Surrogate-model predictions

Crystal, Method, Remark, Result
GaAs(110) with an Ir(100) overlayer, ML-predicted r2SCAN+rVV10, this method failed a lab check: work of separation, work of separation (WoS) 3.61 J/m2
LaYO3(001) with a CoSi(110) overlayer, ML-predicted r2SCAN+rVV10, this method failed a lab check: work of separation, work of separation (WoS) 1.82 J/m2
Fm-3m Cu(110) on C2/m TaTe2(20-1), ML-predicted r2SCAN+rVV10, -, work of separation (WoS) 1.24 J/m2
Fm-3m CoSi2(111) on P63mc ZnS(10-10), ML-predicted r2SCAN+rVV10, this method failed a lab check: work of separation, work of separation (WoS) 1.12 J/m2
Nb3S4(10-10) with a Mo3Ga(100) overlayer, ML-predicted r2SCAN+rVV10, -, work of separation (WoS) 2.49 J/m2
TiSi(210) with a Re(0001) overlayer, ML-predicted r2SCAN+rVV10, -, work of separation (WoS) 4.29 J/m2
LaZn(100) with a TiAlN2(001) [rock salt (100)] overlayer, ML-predicted r2SCAN+rVV10, -, work of separation (WoS) 2.11 J/m2
Cr(110)/GeO2(0001) (quartz type), ML-predicted r2SCAN+rVV10, this method failed a lab check: a work of adhesion's change between two substrates, interfacial cleavage energy 1.66 J/m2